ML-r²SCAN gives Ca10La15Cu6Ru5Au4 in I-42m, #121 an interband ε_2 at 0.5 eV of 79.

ML-r2SCAN+rVV10 predicts that a GaN (10-10) [P6_3mc]/TiCoSb (110) [F-43m] junction has a dipole potential step across the interface of 0.31 eV.